At the ML-r²SCAN+rVV10 level, C14 F17 N3 in #2 shows a mean electron mass of 6.0 electron masses.
At the ML-DFT-r2SCAN level, layered perovskite dipotassium tetrafluorozincate shows a mean electron mass of 0.54 electron masses.